About these data: all values are estimated by a machine-learned model of the named method and are neither calculated nor measured. Some random noise has been added.

The pair binding energy for the 1NN complex of a vacancy left by a missing Mo atom with an adsorbed Nb atom in monolayer MoTe2 (remark: all defects neutral), according to surrogate HSE06, is 4.1 eV.
Modelling a single Co interstitial as a nearest neighbour of a vacant N site in orthorhombic Si2N2O with surrogate HSE06, one finds that the complex binding energy (sum of the two neutral formation energies minus that of the neutral pair) is 5.6 eV.
Estimated binding energy (energy released when two neutral defects form a neutral pair) for Mo at an interstitial site and one Pd atom in an interstitial position in adjacent positions in the β-Ga2O3 lattice (surrogate HSE06): 0.5 eV.
Surrogate HSE06 neutral-pair binding energy (positive when the pair is more stable than its separate neutral parts) for a single Cr atom replacing In and one Ag atom in place of a host In atom in adjacent positions in the zinc-blende InP lattice: 0.4 eV.
For zinc-blende GaP with an extra Mn atom between lattice sites sitting right next to one Cd atom in place of a host Ga atom, the surrogate HSE06 association energy (energy released on pairing, with all species neutral) is 2.2 eV.
We report the surrogate HSE06 binding energy (neutral pair relative to its separate neutral parts, positive if bound) for a pair of adjacent defects in monolayer MoS2 comprising Cl occupying one S site and an adsorbed Ni atom as about 0.9 eV.
For the complex binding energy (sum of the two neutral formation energies minus that of the neutral pair) for zinc-blende CdTe containing the Li_i defect and the Mn interstitial as nearest neighbours, the surrogate HSE06 value is 0.7 eV.
With the surrogate HSE06 functional, the pairing energy (isolated neutral defects minus neutral pair, positive if bound) for the first-neighbour pair formed by Bi occupying one O site and one Fe atom in an interstitial position in rutile GeO2 works out to about 1.1 eV.
The surrogate HSE06 number for the binding energy (drop in energy from two distant neutral defects to one neutral pair) of substitutional W on the Ge site as a nearest neighbour of a single Ge vacancy in GeO2 (P42/mnm) is about 3.9 eV.
For a system consisting of a complex of Sc at an interstitial site and interstitial S at nearest-neighbour separation in ZnTe (F-43m), the surrogate HSE06 binding energy (drop in energy from two distant neutral defects to one neutral pair) is about 2.61 eV.
In the case of Sb substituting for F and Ti on the Ca sublattice in adjacent positions in the fluorite CaF2 lattice, the binding energy (separated minus paired, all defects neutral) from surrogate HSE06 is 5.19 eV.
